Within ML-r2SCAN+rVV10 with HSE06 band edges, a substitutional Br impurity at the Te site in Cd7MgTe8 (space group F-43m) (in the growth regime where the defect forms most readily) (remark: further charges may be stable) is found to have a formation energy E_f of the defect with charge +1 for a Fermi level at the top of the valence band of -0.50 eV. Within ML-r2SCAN with HSE06 band edges, Br on O's site in LiNb3O8 (space group Cmcm) (in the growth that favours it most) (remark: further charges may be stable) is found to have a formation energy E_f of the defect with charge +1 for a Fermi level at the top of the valence band of -1.89 eV. Within ML-r2SCAN with HSE06 band edges, interstitial P in InGa3P4 (space group P-43m) (in the growth regime where the defect forms most readily) (remark: further charges may be stable) is found to have a formation energy E_f of the defect with charge +1 for a Fermi level at the top of the valence band of 2.37 eV. Within ML-r2SCAN with HSE06 band edges, a substitutional Ni impurity at the Be site in ZnBeGe2As4 (space group I-4) (in the growth regime where the defect forms most readily) (remark: further charges may be stable) is found to have a formation energy E_f of the defect with charge +1 for a Fermi level at the top of the valence band of 0.89 eV. Within ML-r2SCAN with HSE06 band edges, interstitial P in TlAl3P4 (space group P-43m) (in the growth that favours it most) (remark: further charges may be stable) is found to have a formation energy E_f of the defect with charge +1 for a Fermi level at the top of the valence band of 2.09 eV. An interstitial H atom in Ta3NaO8 (space group C2/c) (in the growth regime where the defect forms most readily) was studied in ML-r2SCAN with HSE06 band edges (remark: further charges may be stable), where its formation energy E_f of the defect with charge +1 for a Fermi level at the top of the valence band equals -2.63 eV. Within ML-r2SCAN with HSE06 band edges, a substitutional Hf impurity at the La site in La2O3 (space group P-3m1) (in the growth regime where the defect forms most readily) (remark: further charges may be stable) is found to have a formation energy E_f of the defect with charge +1 for a Fermi level at the top of the valence band of -2.98 eV. A substitutional Se impurity at the S site in Mn2La6GeS14N (space group P-1) (in the growth regime where the defect forms most readily) was studied in ML-r2SCAN with HSE06 band edges (remark: further charges may be stable), where its formation energy E_f of the defect with charge +1 for a Fermi level at the top of the valence band equals 0.03 eV. Within ML-r2SCAN+rVV10 with HSE06 band edges, a substitutional Er impurity at the Zn site in Zn3Te2Se (space group Cc) (in the growth regime where the defect forms most readily) (remark: further charges may be stable) is found to have a formation energy E_f of the defect with charge +1 for a Fermi level at the top of the valence band of 0.43 eV. Within ML-r2SCAN with HSE06 band edges, a substitutional Ir impurity at the P site in Al2Sr3P4 (space group C2/c) (in the growth regime where the defect forms most readily) (remark: further charges may be stable) is found to have a formation energy E_f of the defect with charge +1 for a Fermi level at the top of the valence band of 1.71 eV. An interstitial H atom in Mo3Sc2O12 (space group Pbcn) (in the growth regime where the defect forms most readily) was studied in ML-r2SCAN with HSE06 band edges (remark: further charges may be stable), where its formation energy E_f of the defect with charge +1 for a Fermi level at the top of the valence band equals -2.46 eV. Within ML-r2SCAN with HSE06 band edges, an As vacancy defect in AlAgAs2S6 (space group Fdd2) (in the growth regime where the defect forms most readily) (remark: further charges may be stable) is found to have a formation energy E_f of the defect with charge +1 for a Fermi level at the top of the valence band of 0.91 eV. A substitutional Nb impurity at the Hf site in HfO2 (space group Pbca) (in the growth regime where the defect forms most readily) was studied in ML-r2SCAN with HSE06 band edges (remark: further charges may be stable), where its formation energy E_f of the defect with charge +1 for a Fermi level at the top of the valence band equals -2.63 eV. A substitutional S impurity at the Bi site in ScBiO3 (space group C2/c) (in the growth regime where the defect forms most readily) was studied in ML-r2SCAN with HSE06 band edges (remark: further charges may be stable), where its formation energy E_f of the defect with charge +1 for a Fermi level at the top of the valence band equals 0.12 eV. A substitutional H impurity at the O site in Sb2S3O12 (space group P21/c) (in the growth regime where the defect forms most readily) was studied in ML-r2SCAN with HSE06 band edges (remark: further charges may be stable), where its formation energy E_f of the defect with charge +1 for a Fermi level at the top of the valence band equals -1.10 eV. Within ML-r2SCAN with HSE06 band edges, a P vacancy defect in GaP (space group F-43m) (in the growth regime where the defect forms most readily) (remark: further charges may be stable) is found to have a formation energy E_f of the defect with charge +1 for a Fermi level at the top of the valence band of 1.63 eV. Within ML-r2SCAN with HSE06 band edges, Gd on Ge's site in BaRuGe3O9 (space group P-6c2) (in the growth that favours it most) (remark: further charges may be stable) is found to have a formation energy E_f of the defect with charge +1 for a Fermi level at the top of the valence band of 2.23 eV. A substitutional vanadium impurity at the Ti site in TiZr3O8 (space group I-42m) (in the growth regime where the defect forms most readily) was studied in ML-r2SCAN with HSE06 band edges (remark: further charges may be stable), where its formation energy E_f of the defect with charge +1 for a Fermi level at the top of the valence band equals -2.65 eV. A substitutional Al impurity at the Mg site in α-MgSO4 (in the growth regime where the defect forms most readily) was studied in ML-r2SCAN with HSE06 band edges (remark: further charges may be stable), where its formation energy E_f of the defect with charge +1 for a Fermi level at the top of the valence band equals -2.51 eV. Si on B's site in LaSiBO5 (space group P31) (in the growth that favours it most) was studied in ML-r2SCAN with HSE06 band edges (remark: further charges may be stable), where its formation energy E_f of the defect with charge +1 for a Fermi level at the top of the valence band equals -3.21 eV. Within ML-r2SCAN with HSE06 band edges, a substitutional Y impurity at the Ra site in Zn4RaS5 (space group I-4m2) (in the growth regime where the defect forms most readily) (remark: further charges may be stable) is found to have a formation energy E_f of the defect with charge +1 for a Fermi level at the top of the valence band of -0.62 eV. Within ML-r2SCAN with HSE06 band edges, a substitutional La impurity at the Ba site in AlBiBa2Se5 (space group Pnma) (in the growth regime where the defect forms most readily) (remark: further charges may be stable) is found to have a formation energy E_f of the defect with charge +1 for a Fermi level at the top of the valence band of -1.25 eV. Within ML-r2SCAN with HSE06 band edges, a Hg-on-Be antisite defect in Be4HgTe5 (space group I-4m2) (in the growth regime where the defect forms most readily) (remark: further charges may be stable) is found to have a formation energy E_f of the defect with charge +1 for a Fermi level at the top of the valence band of 0.57 eV. A Mg-on-Cu antisite defect in BiMg2CuSe4 (space group I-42m) (in the growth regime where the defect forms most readily) was studied in ML-r2SCAN with HSE06 band edges (remark: further charges may be stable), where its formation energy E_f of the defect with charge +1 for a Fermi level at the top of the valence band equals -0.62 eV.